Properties predicted by machine learning (not calculations):

We ran ML-r²SCAN+U on Cu2Mn4Ta4O15 [R-3c, No. 167] and found that its rigidity modulus is 54 GPa. When interstitial H in CuInSe2 [I-42d] is calculated with an ML model of the study of a defect (r²SCAN, against HSE06's band edges) (remark: further charges may be stable), the energy of formation of the defect with the Fermi energy at the gap centre, in the growth limit that favours it is 1.5 eV. We ran ML-r²SCAN on Ag5Pd10Ru2Rh3 [P4/mmm, No. 123] and found that its compression modulus is 171 GPa. When NaMg2Tl4Si8Se24 [P2/m, No. 10] is calculated with ML-r²SCAN, the predicted energy gap is 0.0 eV. We ran ML-r²SCAN on oxide argyrodite Li6O(PO4)Br and found that its m_e* is 0.5 m₀. When the (001) surface of BiGaS3 [P21/c] is calculated with ML-r²SCAN+rVV10, the valence band maximum below the vacuum level is 6.1 eV. When GaGeSe [P-3m1, No. 164] is calculated with ML-r²SCAN, with PBEsol+U's ε∞, the static dielectric constant ε_0 is 11. We ran ML-r²SCAN on HfNi2Si2 on AlAs(110) and found that its interface energy per unit area is 1.3 J/m². We ran ML-r²SCAN on Ca2Ti3ZnSn4 [P-4m2, No. 115] and found that its intraband plasma frequency is 1.8 eV. We ran ML-r²SCAN on the (110) surface of Ge2Co3 [I4/mmm] and found that its O adsorption energy (r2SCAN) is 0.2 eV. We ran ML-r²SCAN+rVV10 with HSE06 band edges on the BAs(111)B/WSe2(0001) heterojunction and found that its valence band offset (BAs relative to WSe2) is 0.1 eV. We ran ML-r²SCAN+rVV10 on Zn(0001) deposited on Nb-terminated Nb2AlC(0001) (remark: this method failed a lab check) and found that its work of separation W_sep is 3.5 J/m². We ran ML-r²SCAN+rVV10 with HSE06 band edges on Rh(001) deposited on corundum-structured Ga2O3(11−20) and found that its barrier height Φ_Bn is 1.2 eV. When the (010) surface of LiSeF5 [P21212] is calculated with ML-r²SCAN+rVV10, the γ_surf is 0.2 J/m². We ran ML-r²SCAN+rVV10 on two-layer CuGeTe3 (remark: this method failed a lab check) and found that its ideal work of separation is 0.34 J/m². We ran ML-r²SCAN on CuInGeSe4 [I-4, No. 82] and found that its electronic dielectric permittivity ε_el (r2SCAN meta-GGA) is 9. When the a-Al2O3/Hf3Ta interface is calculated with ML-r²SCAN (remark: a learned potential made the glass), the work of adhesion W_ad for rigid separation is 4.0 J/m². We ran ML-r²SCAN on the (1-11) surface of LaGaO3 [C2/c] and found that its γ_surf is 1.0 J/m². When MgS0.5Te0.5/GaSb on InP(001) is calculated with ML-HSE06 with spin–orbit coupling (remark: this method failed a lab check), the conduction band offset (GaSb relative to MgS0.5Te0.5) is -0.3 eV. We ran ML-r²SCAN on an amorphous SiO2/HfO2 stack with an oxide layer whose cations are 50% cerium and 50% polonium (remark: a learned potential made the glass; this method failed a lab check; the HfO2 is largely crystalline) and found that its threshold voltage shift ΔV_th is -0.71 V. We ran ML-r²SCAN on Na2LiSiS4 [I-4] and found that its m_e* is 2.5 m₀. When Na3Nd2(BO3)3 [Amm2, No. 38] is calculated with ML-r²SCAN (remark: without LO-TO splitting), the highest-frequency Γ mode without LO–TO splitting is 1358 cm^-1. We ran an ML model of the study of a defect (r²SCAN+rVV10, against HSE06's band edges) on a Co_Al center in aluminum selenide [Pnma, No. 62] (remark: further charges may be stable) and found that its energy of formation of the defect with the Fermi energy at the gap centre, in the growth limit that favours it is 0.4 eV. We ran ML-r²SCAN on the (Ni_Pt + Pt_Ni) defect complex in CoCuNi4Pt2Au2 [R-3m, No. 166] (charge: 0) and found that its total energy change on exchanging the positions of two nearby atoms is -0.1 eV.